{"compound": "Ba2SrNiSb2Te9", "space_group": "P63/mmc", "method": "ML-r²SCAN", "lowest energy among non-FM spin configurations, referenced to FM [meV per magnetic atom]": -10}
{"compound": "CoNi2B3", "space_group": "P63/mmc", "method": "ML-r²SCAN", "lowest energy among non-FM spin configurations, referenced to FM [meV per magnetic atom]": -4}
{"compound": "ZnMnC2O6", "space_group": "P21/c", "method": "ML-r2SCANh", "lowest energy among non-FM spin configurations, referenced to FM [meV per magnetic atom]": -6}
{"compound": "KCsTl3Lu3Cd3ZnMn2S13", "space_group": "P3m1", "method": "ML-r²SCAN", "lowest energy among non-FM spin configurations, referenced to FM [meV per magnetic atom]": -135}